Learned estimates of DFT results for known or invented materials (not simulated directly):

Crystal  Space group  Theory  Effective mass of the electron polaron [m_e]
V₂As₃Pb₅O₂₀F₅  I4̄, no. 82  ML-r²SCAN  14.0
Ba6HfO8  Fm-3m  ML-r²SCAN  1.06
Ba₃LaBi₃Te₂S₇  P2₁2₁2₁, no. 19  ML-r2SCAN+rVV10 and r2SCAN  0.41
gallium tantalate  P2/c, no. 13  ML-r²SCAN  1.60
Ca₆HfO₈  Fm3̄m, no. 225  ML-r²SCAN  1.09
SrYO(LaO₃)  Pnma, no. 62  ML-r²SCAN  1.58
Ga₂(CN₂)₃  R3̄c, no. 167  ML-r²SCAN  1.11
LaGd3O4Br4  Amm2  ML-r²SCAN  7.5
lithium peroxide  P6₃/mmc, no. 194  ML-r²SCAN  2.96
Al₅P₃Pb₂Se₈S  Pmm2, no. 25  ML-r²SCAN  0.77
MgNi₂(AsO₄)₂  P2₁/c, no. 14  ML-r²SCAN  0.58
tellurium trioxide  Pc, no. 7  ML-r2SCAN+rVV10 and r2SCAN  0.58
Ru₄O₃F₉  P1, no. 1  ML-r²SCAN  3.32
CaNiO₃  P6₃mc, no. 186  ML-r2SCAN+U  5.1
Sr₂Ag₂TeSeF₂  P4mm, no. 99  ML-r²SCAN  0.374
HgBeMn2Se4  I-42m  ML-r2SCAN+rVV10 and r2SCAN  0.231
Ca₃SnTe₄  C222₁, no. 20  ML-r2SCAN+rVV10 and r2SCAN  0.398
Mg₃CrO₆  P2₁/c, no. 14  ML-r²SCAN  3.92
SnCa₃S₄  P6₃/mmc, no. 194  ML-r2SCAN+rVV10 and r2SCAN  0.71
BiIn₂SbO₈  Cmmm, no. 65  ML-r²SCAN  0.190
PbTiO4  I41/a  ML-r²SCAN  0.71
Na₂PtSe₂  Cmc2₁, no. 36  ML-r²SCAN  0.86
La₄In₂O₄Te₃  I4/mmm, no. 139  ML-r²SCAN  1.10
BiCl3  C2/m  ML-r2SCAN+rVV10 and r2SCAN  1.55
arsenic pentafluoride  I4/m, no. 87  ML-r2SCAN+rVV10 and r2SCAN  2.35
potassium fluoroberyllate  Pnma, no. 62  ML-r²SCAN  2.12
Lu(OH)₂Br  P2₁/m, no. 11  ML-r2SCAN+rVV10 and r2SCAN  1.94
Ho2Cu3Ge7H6O23  P-1  ML-r²SCAN  7.0
Na₄AsH  I4₁/a, no. 88  ML-r²SCAN  0.316
YLi₃S₃  R3̄, no. 148  ML-r²SCAN  2.22
TmCr₂O₄Br  P4/mmm, no. 123  ML-r²SCAN  1.82
Ga₂₃O₂₇N₅  P1, no. 1  ML-r²SCAN  0.313